ML-r²SCAN predicts that a neutral Mg vacancy defect in intermetallic BaMg$_{9}$Ga$_{3}$ (space group C2/m, no. 12) has a net moment change per monovacancy (ΔM$_{vac}$) of 0.002 Bohr magnetons.

ML-r²SCAN+rVV10 gives Bi2Te3 (space group P-3m1) a c-axis hole mass m$_{h}$,c of 0.57 m₀.